# ML estimates for materials that may not exist

| Compound | Symmetry | Theory | Predicted energy band gap [eV] |
|---|---|---|---|
| barium tantalum nitride (BaTa2N4) | No. 63 | ML-HSE06 | 1.03 |
| aluminum thallium vanadium telluride (AlTl3VTe8) | No. 160 | ML-HSE06 | 0.00 |
| TlNaMoCl6 | P312 | ML-HSE06 | 1.06 |
| rubidium tantalum chromium sulfide (Rb8Ta3CrS12) | No. 14 | ML-DD-r²SCANH | 2.89 |